compound & space group & theory & result \\
\hline
GeV4S8 & Imm2 & ML-DFT (r2SCAN) & estimated electronic band gap 0.1 eV \\
CaMg$_{3}$Si$_{2}$Bi$_{4}$ & Fmm2 & ML-r²SCAN+rVV10 & E$_{f}$ -0.2 eV atom⁻¹ \\